Predictions of a model fitted to DFT for real and hypothetical materials

Sb4Co(110) surface [I4/m]
functional: ML-RPBE
H adsorption energy (RPBE): 0.17 eV

AlZnMgLiS4(010) surface [Pc]
functional: ML-DFT (r2SCAN)
ΔE_ads(OOH) at the r²SCAN level: 3.95 eV

Cu2RuLa8(001) surface [C2/m]
functional: ML-RPBE
N adsorption energy (RPBE): -2.03 eV

SnPt2Sb(10-10) surface [P-6m2]
functional: an ML model of the study of adsorption in HSE06 (starting from r2SCAN+rVV10's structures)
HSE06 adsorption energy of O: 1.82 eV

SrCo2As2 [I4/mmm], (001) surface
functional: an ML model of the study of adsorption in HSE06+D4 (starting from r2SCAN's structures)
ΔE_ads of O (HSE06-D4): -0.36 eV

InNb3N(010) surface [Cmcm]
functional: ML-DFT (r2SCAN)
N adsorption energy (r2SCAN): -2.08 eV

CaZn2P2 [P-3m1], (0001) surface
functional: ML-BEEF-vdW, on RPBE's structures
H adsorption energy (BEEF-vdW): 0.91 eV

NiCu5(131) surface [Cmmm]
functional: an ML model of the study of adsorption in HSE06 (starting from r2SCAN's structures)
H2O adsorption energy (HSE06): -0.35 eV

Si9Ni9Ag2GeOs3(114) surface [I-4m2]
functional: ML-RPBE
H adsorption energy (RPBE): -0.50 eV

Zn2Hf4O(001) surface [C2/m]
functional: an ML model of the study of adsorption in HSE06 (starting from r2SCAN's structures)
HSE06 adsorption energy of N: -3.21 eV

Pt9PdNi8Al3Sr3(11-20) surface [R3m]
functional: an ML model of the study of adsorption in HSE06 (starting from r2SCAN+rVV10's structures)
CO adsorption energy (HSE06): -2.16 eV

Ti2HgCaO6(101) surface [P4_2/nmc]
functional: an ML model of the study of adsorption in HSE06+D4 (starting from r2SCAN's structures)
adsorption energy E_ads of H2O calculated using HSE06 with the D4 dispersion correction: -0.95 eV

PtTeO4(10-2) surface [P2_1]
functional: an ML model of the study of adsorption in HSE06+D4 (starting from r2SCAN's structures)
adsorption energy E_ads of CO calculated using HSE06 with the D4 dispersion correction: -1.84 eV

Mg4Sc8Pr(100) surface [I4/mmm]
functional: an ML model of the study of adsorption in HSE06 (starting from r2SCAN's structures)
CO adsorption energy (HSE06): -3.64 eV

Sc4NiGa [P21/m], (010) surface
functional: ML-RPBE
N adsorption energy (RPBE): -2.75 eV

Y2Ba4Sb2H2O13(001) surface [P222_1]
functional: ML-BEEF-vdW, on RPBE's structures
CO adsorption energy (BEEF-vdW): -0.56 eV

Li2Y4InGe4 [C2/m], (201) surface
functional: ML-DFT (r2SCAN)
F adsorption energy (r2SCAN): -2.82 eV

In8Cu3Si2Ag4Ge(010) surface [Cmmm]
functional: ML-DFT (r2SCAN)
F adsorption energy (r2SCAN): -0.66 eV

InZn2AgS4(010) surface [Cm]
functional: an ML model of the study of adsorption in HSE06+D4 (starting from r2SCAN's structures)
adsorption energy E_ads of CO calculated using HSE06 with the D4 dispersion correction: -0.57 eV

Sc16Al5(100) surface [Pmma]
functional: ML-DFT (r2SCAN)
O adsorption energy (r2SCAN): -3.88 eV

Ba7GaSi3Ir3Au(110) surface [P4/nmm]
functional: ML-RPBE
OH adsorption energy using the revised PBE functional of Hammer, Hansen and Nørskov: -1.63 eV

Cd2BeS3(010) surface [Cc]
functional: ML-RPBE
H adsorption energy (RPBE): 1.42 eV

CoMg4Te3(111) surface [Pm-3m]
functional: ML-RPBE
S adsorption energy (RPBE): -1.35 eV

TaTiSe4(001) surface [P2/m]
functional: ML-RPBE
N adsorption energy (RPBE): 1.35 eV